Estimated by a model fitted to DFT

With surrogate HSE06, we obtain for the I_N-P_N pair in β-Si3N4 in P63/m an energy released by the reaction I_N(0) + P_N(0) → I_N–P_N(0) of 0.45 eV. With ML-HSE06, we obtain for the S_As-N_i complex in zinc-blende GaAs a E_B (neutral) of 1.53 eV. Calculations on Li on In's site next to Zn on In's site in cubic In2O3 with estimated HSE06 (remark: shallow levels aren't counted) yield a transition level above valence band (+2/+1) of 0.02 eV. With ML-predicted HSE06, we obtain for a nearest-neighbor pair of the C vacancy and In in place of one C atom in 3C-SiC (remark: shallow levels aren't counted) a ε(+3/+2) above the valence band maximum of 0.13 eV. With estimated HSE06, we obtain for Te on C's site next to interstitial Fe in diamond a binding energy, neutral complex from neutral partners of 2.02 eV. With estimated HSE06, we obtain for the P_O-F_i pair in m-HfO2 a pair binding energy (P_O(+3) + F_i(-1) → P_O–F_i(+2)) of 2.35 eV. Calculations on a complex of Si occupying one Sn site and the Ca_Sn substitutional defect at nearest-neighbour separation in rutile SnO2 in P42/mnm with ML-HSE06 yield a pair binding energy at total charge 0 of 1.09 eV. With estimated HSE06, we obtain for a complex of Cu substituting for W and a vacant W site in 2H-WSe2 in P63/mmc (remark: shallow levels aren't counted) a position of the 0/-1 level above the VBM of 0.34 eV. With ML-estimated r2SCAN, we obtain for the As interstitial in charge state +3 in LaAlO3 (rhombohedral) a migration barrier of 1.79 eV. With estimated HSE06, we obtain for the In_Zn-Lu_Ga pair in crystalline InGaZnO4, with Ga and Zn ordered in rows a binding energy when E_F lies at the valence band's top of -0.05 eV. With estimated HSE06, we obtain for Ag on Cd's site next to Ti on Cd's site in zinc-blende CdTe (remark: shallow levels aren't counted) a (+1/0) level measured from the valence band maximum of 1.08 eV. Calculations on Y substituting for La immediately neighbouring one S atom in place of a host O atom in hexagonal La2O3 in P-3m1 with estimated HSE06 yield an energy lowering upon pairing, S_O(0) + Y_La(0) → S_O–Y_La(0) of 0.33 eV.